Estimates from a network trained on simulations for known or invented materials (not first-principles results):

compound; symmetry; functional; result
Dy2YCd3P3Se3; P-1; ML-HSE06 with spin-orbit coupling where it matters, averaged at 300 K, over all directions; mean hole mass in HSE06 0.43 mₑ
Mg5(CO3)4(OH)2·4H2O; P21/c; ML-r²SCAN+rVV10; hole mass 17.1 m_e